Crystal & Theory & Specific mass [g/cm3] \\
\hline
glassy Sc0.5Ta0.3Al0.2OxNy (N/(N+O) = 0.27) & an ML model of a learned potential & 5.38 \\
glassy Se79Te14Sb7 & an ML model of a learned potential & 4.61 \\
glassy Al2O3/TiO2-doped SiO2 (18.3 mol% Al2O3 and 3.6 mol% TiO2) & an ML model of a learned potential & 2.33 \\
glassy Si0.63Ta0.27Mg0.1OxNy (N/(N+O) = 0.37) & an ML model of a learned potential & 4.34 \\
amorphous Si66Al26Ta8 oxide & an ML model of a learned potential & 2.70 \\
glassy La2O3-Al2O3-TeO2-Ta2O5 (27 mol% Al2O3, 19.8 mol% TeO2 and 8.1 mol% Ta2O5, balance La2O3) & an ML model of a learned potential & 5.52 \\
glassy Te39Sb28Ge19As8Se6 & an ML model of a learned potential & 5.66 \\
glassy SrO-Y2O3-SiO2 (19.1 mol% SiO2 and 12.4 mol% Y2O3, balance SrO) & an ML model of a learned potential & 4.28 \\
glassy Si0.74Ta0.26OxNy (N/(N+O) = 0.34) & an ML model of a learned potential & 4.06 \\
glassy Se49As31Sb20 & an ML model of a learned potential & 4.73 \\
glassy Al2O3/La2O3-doped SiO2 (13.4 mol% Al2O3 and 8.5 mol% La2O3) & an ML model of a learned potential & 2.92 \\
glassy Te34As22Ge22S14Sb8 & an ML model of a learned potential & 4.89 \\
amorphous Si62Ti38 oxynitride with 27% N & an ML model of a learned potential & 3.06 \\
glassy Si0.5La0.4Ta0.1OxNy (N/(N+O) = 0.36) & an ML model of a learned potential & 5.08 \\
glassy Sc2O3/MgO-doped SiO2 (12.4 mol% Sc2O3 and 7.9 mol% MgO) & an ML model of a learned potential & 2.51 \\
glassy Si0.4Te0.3S0.3 & an ML model of a learned potential & 2.95 \\
glassy Y2O3-SiO2-Sc2O3 (34 mol% Y2O3 and 7.8 mol% Sc2O3, balance SiO2) & an ML model of a learned potential & 3.98 \\
amorphous Ga23As12Se65 & an ML model of a learned potential & 4.45 \\
glassy Al2O3-SiO2-TiO2 (39.1 mol% SiO2 and 10.5 mol% TiO2, balance Al2O3) & an ML model of a learned potential & 2.74 \\
glassy Sb50Po21As20S9 & an ML model of a learned potential & 5.68 \\
glassy Al2O3-MgO-SiO2-SrO (27.3 mol% MgO, 18.7 mol% SiO2 and 10.1 mol% SrO, balance Al2O3) & an ML model of a learned potential & 2.95 \\
glassy Si0.44Ta0.42Y0.14OxNy (N/(N+O) = 0.06) & an ML model of a learned potential & 4.90 \\
glassy Se46As32Ge14Si8 & an ML model of a learned potential & 4.07 \\
glassy Se53As42Sb5 & an ML model of a learned potential & 4.37 \\
glassy Se57Te22Ge14Si7 & an ML model of a learned potential & 4.22 \\
glassy Sb32Ge28Se26Te14 & an ML model of a learned potential & 5.35 \\
glassy Te58Sb29Ga13 & an ML model of a learned potential & 5.78 \\
glassy Si0.52Y0.22Al0.21Ti0.05OxNy (N/(N+O) = 0.36) & an ML model of a learned potential & 3.44 \\
amorphous Mg oxynitride with 39% N & an ML model of a learned potential & 2.95 \\
glassy S37Se25Ge24Ga14 & an ML model of a learned potential & 3.69 \\
amorphous Al49Mg37La14 oxide & an ML model of a learned potential & 3.58 \\
glassy Sc2O3-Al2O3-SrO (33.9 mol% Al2O3 and 21.4 mol% SrO, balance Sc2O3) & an ML model of a learned potential & 3.63 \\